rhombohedral MoS2(0001) on a tetragonal HgCdTe2(100) [zincblende (110)] substrate / ML-r2SCAN+rVV10 (remark: this method failed a lab check) / work of separation 0.2 J/m²
Pnma Ni2Si(001) on P42/mnm TiO2(100) / ML-r2SCAN+rVV10 (remark: this method failed a lab check) / work of separation 1.3 J/m²